tetragonal Bi2YbCaCs2 in P-4m2; ML-r2SCAN; binding energy of the electron polaron: 14 meV
rhombohedral Ga2BeAs2O7 in R32; ML-r2SCAN; binding energy of the electron polaron: 242 meV